{"formula": "CaPtF₆(011̄2) on top of c-BN(110)", "xc": "ML-r2SCAN+rVV10 with HSE06 band edges", "valence band offset Ev(CaPtF₆) − Ev(BN) [eV]": -1.85}
{"formula": "P42/mnm TiO2(110) on Cmcm Ta3N5(001)", "xc": "ML-r2SCAN+rVV10 with HSE06 band edges", "valence band offset Ev(TiO₂) − Ev(Ta₃N₅) [eV]": -1.99}